Machine-learning estimates, not calculations

Task: estimate the ML-r2SCAN+rVV10 result for Nb (110) (Im-3m) on ZnSnP2 (110) (I-42d) (remark: this method failed a lab check: work of separation).
Answer: work of separation W_sep 2.8 J/m²

Task: estimate the ML-r2SCAN+rVV10 result for YGe (001) (Cmcm) on ZnCr2O4 (100) (Fd-3m) (remark: this method failed a lab check: work of separation).
Answer: work of separation W_sep 2.5 J/m²

Task: estimate the ML-r2SCAN+rVV10 result for ScPd3 (100) (Pm-3m) on Si (111) (Fd-3m) (remark: this method failed a lab check: work of separation).
Answer: work of separation W_sep 3.4 J/m²

Task: estimate the ML-r2SCAN+rVV10 result for AgCuS (010) (Cmcm) on SrTiO3 (100) (Pm-3m).
Answer: work of separation W_sep 0.4 J/m²

Q: What does ML-r2SCAN+rVV10 give for LaCuOSe (102) (P4/nmm) on GaAs (100) (F-43m)?
A: The work of separation W_sep is 0.9 J/m².

Task: estimate the ML-r2SCAN+rVV10 result for Mo (111) (Im-3m) on K3OI (100) (Pm-3m) (remark: this method failed a lab check: work of separation).
Answer: work of separation W_sep 1.8 J/m²

Q: What does ML-r2SCAN+rVV10 give for the interface between Cr (110) and corundum-type Ga2O3 (11−20) (remark: this method failed a lab check: a work of adhesion's change between two substrates)?
A: The work of separation W_sep is 2.8 J/m².

Task: estimate the ML-r2SCAN+rVV10 result for LaTe (100) (Fm-3m) on NiO (100) (Fm-3m) (remark: this method failed a lab check: work of separation).
Answer: work of separation W_sep 0.8 J/m²

Q: What does ML-r2SCAN+rVV10 give for the interface between Pt3Sn (111) and YB2 (10−11) (remark: this method has passed no lab check, and failed one on pairs that react)?
A: The work of separation W_sep is 3.2 J/m².

Q: What does ML-r2SCAN+rVV10 give for LaCuO3 (01-12) (R-3c) on InPO4 (011) (Cmcm) (remark: this method failed a lab check: work of separation)?
A: The work of separation W_sep is 1.8 J/m².

Q: What does ML-r2SCAN+rVV10 give for ZrSi (001) (Cmcm) on Ta5Si3 (110) (I4/mcm)?
A: The work of separation W_sep is 4.3 J/m².

Task: estimate the ML-r2SCAN+rVV10 result for Hf3AlN (021) (Cmcm) on Ti4O5 (100) (I4/m).
Answer: work of separation W_sep 2.7 J/m²